Rough figures, taken from calculations and perturbed at random

Q: What does approximate HSE06 give for Ga on Si's site next to interstitial Fe in diamond cubic Si (Fd-3m) (remark: at or just beyond a band edge in HSE06)?
A: The (0/-) thermodynamic transition level above the valence band edge is 0.71 eV.